1. SrCuSF (space group P4/nmm, #129), La_Sr defect, in the growth that favours it most: ML-r2SCAN with HSE06 band edges (remark: further charges may be stable) defect formation energy at mid-gap 0.93 eV
2. MgTe (space group P63/mmc), Yb on Mg's site, in the growth that favours it most: ML-r2SCAN+rVV10 with HSE06 band edges (remark: further charges may be stable) defect formation energy at mid-gap 0.20 eV
3. GaAl2As3 (space group Cc, #9), C_As defect, in the growth that favours it most: ML-r2SCAN with HSE06 band edges (remark: further charges may be stable) defect formation energy at mid-gap 1.05 eV
4. Zr5W8O22 (space group P6_3/m, #176), Va_W defect, in the growth that favours it most: ML-r2SCAN with HSE06 band edges (remark: further charges may be stable) defect formation energy at mid-gap 3.56 eV
5. ordered Ga0.5Al1.5O3 (space group P-1, #2), Br_O defect, in the growth that favours it most: ML-r2SCAN with HSE06 band edges (remark: further charges may be stable) defect formation energy at mid-gap 2.47 eV
6. AsS (arsenic monosulfide) (space group Pbcn, #60), Bi_S defect, in the growth that favours it most: ML-r2SCAN+rVV10 with HSE06 band edges (remark: further charges may be stable) defect formation energy at mid-gap 1.48 eV
7. AgCuInGaTe4 (space group I-4), F on Te's site, in the growth that favours it most: ML-r2SCAN+rVV10 with HSE06 band edges (remark: further charges may be stable) defect formation energy at mid-gap 1.93 eV
8. CuGa3As2Te2 (space group P-4m2, #115), Eu_Cu defect, in the growth that favours it most: ML-r2SCAN+rVV10 with HSE06 band edges (remark: further charges may be stable) defect formation energy at mid-gap 2.36 eV
9. GeSiSe3 (space group C2/m), As on Se's site, in the growth that favours it most: ML-r2SCAN+rVV10 with HSE06 band edges (remark: further charges may be stable) defect formation energy at mid-gap 0.61 eV
10. Li7GaNb2O10 (space group P-1), N on O's site: an ML model of the study of a defect (r2SCAN, against HSE06's band edges) (remark: further charges may be stable) ΔE_f of the defect at midgap under optimal growth conditions for its formation 1.91 eV
11. Ag2CdSiSe2S2 (space group C2), Li on Cd's site, in the growth that favours it most: ML-r2SCAN with HSE06 band edges (remark: further charges may be stable) defect formation energy at mid-gap -0.02 eV
12. K2Sr2Ca2Y2Te10S3 (space group P-1, #2), Va_Te defect, in the growth that favours it most: ML-r2SCAN with HSE06 band edges (remark: further charges may be stable) defect formation energy at mid-gap 0.42 eV
13. ZnSiTe3 (space group C2/m, #12), F_Te defect, in the growth that favours it most: ML-r2SCAN+rVV10 with HSE06 band edges (remark: further charges may be stable) defect formation energy at mid-gap 1.44 eV
14. RbTbSnSe3 (space group Cmcm, #63), As_Se defect, in the growth that favours it most: ML-r2SCAN+rVV10 with HSE06 band edges (remark: further charges may be stable) defect formation energy at mid-gap 0.54 eV
15. Ag3Sn2Ge3P6 (space group I-43m, #217), C_P defect, in the growth that favours it most: ML-r2SCAN with HSE06 band edges (remark: further charges may be stable) defect formation energy at mid-gap 1.94 eV
16. YN (yttrium mononitride) (space group Fm-3m, #225), P_N defect, in the growth that favours it most: ML-r2SCAN with HSE06 band edges (remark: further charges may be stable) defect formation energy at mid-gap 2.02 eV
17. ordered In0.875Ga0.125P (space group F-43m, #216), Cr_In defect, in the growth that favours it most: ML-r2SCAN+rVV10 with HSE06 band edges (remark: further charges may be stable) defect formation energy at mid-gap 1.53 eV
18. Bi2Se3 (bismuth(III) selenide) (space group Pnma, #62), F_Se defect, in the growth that favours it most: ML-r2SCAN+rVV10 with HSE06 band edges (remark: further charges may be stable) defect formation energy at mid-gap 0.26 eV
19. La3GaO6 (space group Cmc21), interstitial H, in the growth that favours it most: ML-r2SCAN with HSE06 band edges (remark: further charges may be stable) defect formation energy at mid-gap 0.69 eV
20. Ti2SnO6 (space group P-31m), As on O's site: an ML model of the study of a defect (r2SCAN, against HSE06's band edges) (remark: further charges may be stable) ΔE_f of the defect at midgap under optimal growth conditions for its formation 1.61 eV
21. BaCu2GeS4 (space group P3_121, #152), Va_S defect, in the growth that favours it most: ML-r2SCAN with HSE06 band edges (remark: further charges may be stable) defect formation energy at mid-gap 1.18 eV
22. Mg2ZnS3 (space group Cc, #9), Li_i defect, in the growth that favours it most: ML-r2SCAN with HSE06 band edges (remark: further charges may be stable) defect formation energy at mid-gap 0.10 eV
23. SbO(VO4) (space group P2_12_12_1, #19), C_i defect, in the growth that favours it most: ML-r2SCAN with HSE06 band edges (remark: further charges may be stable) defect formation energy at mid-gap 1.00 eV
24. ordered Cs2.5K0.5Bi (space group P-6m2, #187), H_i defect: an ML model of the study of a defect (r2SCAN, against HSE06's band edges) (remark: further charges may be stable) ΔE_f of the defect at midgap under optimal growth conditions for its formation 0.56 eV
25. ordered ZnTe0.25Se0.75 (space group P-43m, #215), Mg_Te defect, in the growth that favours it most: ML-r2SCAN+rVV10 with HSE06 band edges (remark: further charges may be stable) defect formation energy at mid-gap 2.52 eV
26. scandium sesquisulfide (Sc2S3) (space group Fddd), Sm-on-Sc substitution: an ML model of the study of a defect (r2SCAN, against HSE06's band edges, with one trapped carrier's self-interaction removed) (remark: further charges may be stable) ΔE_f of the defect at midgap under optimal growth conditions for its formation 0.52 eV
27. ordered Sb2Se1.5S1.5 (space group Pmc2_1, #26), Si_i defect: an ML model of the study of a defect (r2SCAN+rVV10, against HSE06's band edges) (remark: further charges may be stable) ΔE_f of the defect at midgap under optimal growth conditions for its formation 0.83 eV
28. BaGdBeB3O8 (space group P-1), interstitial H, in the growth that favours it most: ML-r2SCAN with HSE06 band edges (remark: further charges may be stable) defect formation energy at mid-gap 1.61 eV
29. ZnInAsSe (space group R3m, #160), H_i defect: an ML model of the study of a defect (r2SCAN+rVV10, against HSE06's band edges) (remark: further charges may be stable) ΔE_f of the defect at midgap under optimal growth conditions for its formation 1.51 eV
30. Cu3In2GaSe6 (space group C2), Pd on In's site, in the growth that favours it most: ML-r2SCAN with HSE06 band edges (remark: further charges may be stable) defect formation energy at mid-gap 1.27 eV
31. Sr2HfO4 (space group I4/mmm, #139), Va_O defect: an ML model of the study of a defect (r2SCAN+rVV10, against HSE06's band edges) (remark: further charges may be stable) ΔE_f of the defect at midgap under optimal growth conditions for its formation -1.33 eV
32. Ba6P2S3 (space group C2/m, #12), P_i defect, in the growth that favours it most: ML-r2SCAN with HSE06 band edges (remark: further charges may be stable) defect formation energy at mid-gap 0.93 eV